Crystal  Space group  System  Theory  Remark  Result
Sc2InN3  P-3m1  -  ML-r2SCAN meta-GGA  -  ΔE_f -1.40 eV/atom
tetragonal Ca5Au4Ga  P4/mmm, tetragonal  -  ML-r2SCAN meta-GGA  -  predicted band gap 0.00 eV
indium monoselenide monolayer on a tantalum nitride (100) electrode  -  -  ML-r²SCAN+rVV10 with HSE06 band edges  this method failed a lab check  E_c − E_F at the interface 0.59 eV
rhombohedral BaMgS2  R-3m, rhombohedral  -  ML-DD-r²SCANH  -  predicted band gap 3.50 eV
tetragonal CaO2C2  I4/mcm, tetragonal  Ca vacancy  ML-HSE06 hybrid DFT  further charges may be stable  ε(-/0) − E_v 0.61 eV
tetragonal RaTl2Se4  I422, tetragonal  -  ML-r²SCAN+rVV10  without LO-TO splitting  top zone-centre optical mode 206 cm⁻¹
Ge–As–Te–Se glass (23 at.% Ge, 25 at.% As, 7 at.% Te and 45 at.% Se)  -  -  ML-r²SCAN+D3  a learned potential made the glass  ΔE_form -0.06 eV/atom
chromium(110) deposited on fluorite-type cadmium fluoride (111)  -  -  ML-r²SCAN+rVV10  this method failed a lab check  work of separation (WoS) 1.64 J m-2